{"formula": "Gd4GeMo4O20", "sg": "P-1, No. 2", "xc": "ML-HSE06, on the structure from r²SCAN", "optical permittivity ε_opt": 3.79}
{"formula": "V2Te4O11", "sg": "Cc", "xc": "ML-HSE", "optical permittivity ε_opt": 4.50}
{"formula": "TiZr9O20", "sg": "C2/m", "xc": "ML-HSE06, on the structure from r²SCAN", "optical dielectric constant ε∞ calculated with HSE06": 4.69}
{"formula": "BBa2HN2", "sg": "P2_1/m, No. 11", "xc": "ML-r²SCAN", "high-frequency dielectric constant ε∞ (r2SCAN)": 4.08}
{"formula": "O8Si3Sn", "sg": "P-43m, No. 215", "xc": "ML-GGA-PBEsol", "optical permittivity ε_opt": 2.42}
{"formula": "B6H3LuO12", "sg": "R3c, No. 161", "xc": "ML-HSE", "optical permittivity ε_opt": 2.55}
{"formula": "LaMg2N4Nb", "sg": "Pmn2_1, No. 31", "xc": "ML-HSE", "optical permittivity ε_opt": 5.31}
{"formula": "C2In4MgN8Zn", "sg": "Pc, No. 7", "xc": "ML-r²SCANh", "optical permittivity ε_opt": 4.87}
{"formula": "Ba7In12KLiO24Te", "sg": "Pm, No. 6", "xc": "ML-r²SCAN", "high-frequency dielectric constant ε∞ (r2SCAN)": 4.51}
{"formula": "BrCoF6In", "sg": "P-31c, No. 163", "xc": "ML-HSE", "optical permittivity ε_opt": 2.83}
{"formula": "Co2F6Zn", "sg": "P-31m, No. 162", "xc": "ML-HSE", "optical permittivity ε_opt": 2.40}
{"formula": "B2BiNaO5", "sg": "P1, No. 1", "xc": "ML-HSE", "optical permittivity ε_opt": 3.14}
{"formula": "Mg2In4Te7Se", "sg": "Cm", "xc": "ML-HSE", "optical permittivity ε_opt": 7.16}
{"formula": "Bi2Rb3Te12V3", "sg": "Amm2, No. 38", "xc": "ML-r²SCAN", "high-frequency dielectric constant ε∞ (r2SCAN)": 12.1}
{"formula": "Mg2Te3Zn", "sg": "Cmc2_1, No. 36", "xc": "ML-r²SCAN", "high-frequency dielectric constant ε∞ (r2SCAN)": 5.71}
{"formula": "AgMoAl4Se8", "sg": "P-42m", "xc": "ML-r²SCAN", "optical permittivity ε_opt": 6.26}
{"formula": "CdInSbTe", "sg": "R3m, No. 160", "xc": "ML-r²SCAN and r²SCAN+rVV10", "optical permittivity ε_opt": 11.0}
{"formula": "CdHfS3", "sg": "R3", "xc": "ML-HSE", "optical permittivity ε_opt": 7.33}
{"formula": "NiSnSi2O7", "sg": "C2", "xc": "ML-PBEsol+U", "optical permittivity ε_opt": 3.46}
{"formula": "AuCdF10GdHg", "sg": "P-3, No. 147", "xc": "ML-HSE", "optical permittivity ε_opt": 2.68}
{"formula": "AlFeMg2O5", "sg": "Pbam, No. 55", "xc": "ML-HSE", "optical permittivity ε_opt": 3.63}
{"formula": "BaInN5Nb2", "sg": "P6_3/mmc, No. 194", "xc": "ML-r²SCAN", "high-frequency dielectric constant ε∞ (r2SCAN)": 8.7}
{"formula": "Cs2MgTe2", "sg": "Cmc2_1, No. 36", "xc": "ML-r²SCAN", "optical permittivity ε_opt": 4.28}
{"formula": "As7Au8O32P", "sg": "C2, No. 5", "xc": "ML-HSE", "optical permittivity ε_opt": 3.52}